Values estimated by a neural network for known or invented materials (not simulated directly):

ML-r²SCAN predicts that the point defect V_Ta[0] in orthorhombic TaRu6WC (tantalum ruthenium tungsten carbide) in P2221, #17 (under tantalum-rich conditions) has a defect formation energy of 4.0 eV.
ML-r²SCAN predicts that the (121) face of tetragonal La5MgNi4 intermetallic in P4/m, #83 has a work function of 2.8 eV.
an ML model of a learned potential gives amorphous As91Ti9 oxide a ρ of 3.6 g/cm3.
ML-r²SCAN with HSE06's shift predicts that amorphous Ti59Bi18Nb13La10 oxide (remark: a learned potential made the glass; this method failed a lab check) has a predicted Tauc gap energy ET of 3.9 eV.